Machine-learning estimates for real and hypothetical materials (not calculations)

Calculations on MgZrScIn$_4$Pd (Cmcm, no. 63) with ML-r2SCAN meta-GGA yield a mean linear CTE at 300 K of 14.6 ppm/K.
With ML-r2SCAN, quasi-harmonic to first order, we obtain for GaIr (Pmma, no. 51) an α$_V$/3 at 300 K (r2SCAN) of 9.5 ppm/K.
Calculations on Hf$_3$Sc$_8$Ta$_{21}$C$_{32}$ (P-1, no. 2) with ML-r2SCAN, quasi-harmonic to first order yield an α$_V$/3 at 300 K (r2SCAN) of 5.9 ppm/K.
With ML-r2SCAN meta-GGA, we obtain for NaSmUO5 (I41/amd) a mean linear CTE at 300 K of 10.8 ppm/K.
With ML-r2SCAN meta-GGA, we obtain for Ca$_8$MgAu$_2$ (I4mm, no. 107) a mean linear CTE at 300 K of 17.9 ppm/K.
With ML-r2SCAN meta-GGA, we obtain for PdGa (Pnma, no. 62) a mean linear CTE at 300 K of 13.7 ppm/K.
With ML-r2SCAN, quasi-harmonic to first order, we obtain for ScCo2B2 (I4/mmm) an α$_V$/3 at 300 K (r2SCAN) of 7.6 ppm/K.
Calculations on MnGeO$_4$ (P2/m, no. 10) with ML-r2SCAN, quasi-harmonic to first order yield an α$_V$/3 at 300 K (r2SCAN) of 5.4 ppm/K.
Calculations on Hf$_5$Ta$_2$Sb$_2$As$_2$P (Pbcm, no. 57) with ML-r2SCAN+rVV10, quasi-harmonic to first order yield an α$_V$/3 at 300 K (r2SCAN) of 8.2 ppm/K.
With ML-r2SCAN, quasi-harmonic to first order, we obtain for KYMnWO$_6$ (P2$_1$, no. 4) an α$_V$/3 at 300 K (r2SCAN) of 11.7 ppm/K.
With ML-r2SCAN, quasi-harmonic to first order, we obtain for Fe$_3$NiBi$_4$ (Pm, no. 6) an α$_V$/3 at 300 K (r2SCAN) of 17.3 ppm/K.
Calculations on Mg$_2$Hf$_2$N$_3$ (C2/m, no. 12) with ML-r2SCAN, quasi-harmonic to first order yield an α$_V$/3 at 300 K (r2SCAN) of 7.8 ppm/K.
With ML-r2SCAN, quasi-harmonic to first order, we obtain for Ge$_2$SiO$_6$ (C2/c, no. 15) an α$_V$/3 at 300 K (r2SCAN) of 7.5 ppm/K.
Calculations on AlCu3Ag2O4 (P-1) with ML-r2SCAN meta-GGA yield a mean linear CTE at 300 K of 7.6 ppm/K.
With ML-r2SCAN+U, we obtain for AgCu2VO4 (C2/c) a mean linear CTE at 300 K of 7.5 ppm/K.
Calculations on TiO(CO$_3$) (Imma, no. 74) with ML-r2SCAN, quasi-harmonic to first order yield an α$_V$/3 at 300 K (r2SCAN) of 8.6 ppm/K.
With ML-r2SCAN meta-GGA, we obtain for W$_2$N (P6$_3$/mmc, no. 194) a mean linear CTE at 300 K of 4.4 ppm/K.
Calculations on Ta$_5$C$_3$ (P6$_3$/mmc, no. 194) with ML-r2SCAN meta-GGA yield a mean linear CTE at 300 K of 4.6 ppm/K.
Calculations on InGaFe2Ag2O7 (P1) with ML-r2SCAN, quasi-harmonic to first order yield an α$_V$/3 at 300 K (r2SCAN) of 5.6 ppm/K.
With ML-r2SCAN, quasi-harmonic to first order, we obtain for MgIn$_2$SiN$_4$ (I-42m, no. 121) an α$_V$/3 at 300 K (r2SCAN) of 3.9 ppm/K.
Calculations on K9Na3Mg2Zn4Pb6 (R-3) with ML-r2SCAN, quasi-harmonic to first order yield an α$_V$/3 at 300 K (r2SCAN) of 30.3 ppm/K.
Calculations on CaIn$_2$Ga (I4/mmm, no. 139) with ML-r2SCAN meta-GGA yield a mean linear CTE at 300 K of 23.7 ppm/K.
Calculations on MgRh$_3$C (Pm-3m, no. 221) with ML-r2SCAN meta-GGA yield a mean linear CTE at 300 K of 8.7 ppm/K.
With ML-r2SCAN meta-GGA, we obtain for BaPt$_3$Ag$_2$ (P6/mmm, no. 191) a mean linear CTE at 300 K of 12.4 ppm/K.
With ML-r2SCAN, quasi-harmonic to first order, we obtain for Hf3TiO8 (I-42m) an α$_V$/3 at 300 K (r2SCAN) of 9.9 ppm/K.
With ML-r2SCAN meta-GGA, we obtain for TiCrP (P-62m, no. 189) a mean linear CTE at 300 K of 8.4 ppm/K.
With ML-r2SCAN, quasi-harmonic to first order, we obtain for PtSeI (Pmmn) an α$_V$/3 at 300 K (r2SCAN) of 15.4 ppm/K.
Calculations on La7ZnCu7Si (Amm2) with ML-r2SCAN meta-GGA yield a mean linear CTE at 300 K of 13.4 ppm/K.
Calculations on YTa$_3$O$_6$ (P-62m, no. 189) with ML-r2SCAN, quasi-harmonic to first order yield an α$_V$/3 at 300 K (r2SCAN) of 5.4 ppm/K.
With ML-r2SCAN, quasi-harmonic to first order, we obtain for CrAg$_3$ (Pnma, no. 62) an α$_V$/3 at 300 K (r2SCAN) of 19.1 ppm/K.
Calculations on Y$_3$GaC (Pm-3m, no. 221) with ML-r2SCAN, quasi-harmonic to first order yield an α$_V$/3 at 300 K (r2SCAN) of 8.0 ppm/K.
Calculations on CaSc2O4 (Fd-3m) with ML-r2SCAN, quasi-harmonic to first order yield an α$_V$/3 at 300 K (r2SCAN) of 7.0 ppm/K.